MoTe₂ monolayer on a PdBi₂ electrode | ML-r2SCAN+rVV10 | W_ad (unrelaxed): 0.35 J/m2
PtSe₂ monolayer on a ZrC(100) electrode | ML-r2SCAN+rVV10 | W_ad (unrelaxed): 0.78 J/m2
Bi₂Se₃ monolayer on a Pb(100) electrode | ML-r2SCAN+rVV10 | W_ad (unrelaxed): 0.41 J/m2
antimonene monolayer on a Pt(100) electrode | ML-r2SCAN+rVV10 | W_ad (unrelaxed): 2.43 J/m2